# Predictions of a model fitted to DFT for real and hypothetical materials

Q: What does an ML model of the study of a defect (r2SCAN, against HSE06's band edges, with one trapped carrier's self-interaction removed) give for a H interstitial defect (H_i) in ZrSiO4 [I4_1/amd] (remark: further charges may be stable)?
A: The formation energy of the defect with the Fermi level at mid-gap, under growth conditions that favour it is 1.34 eV.

Task: estimate the ML-r2SCAN+rVV10 result for the (001) surface of C4H5AgN4O3 [P21].
Answer: surface formation energy 0.26 J/m2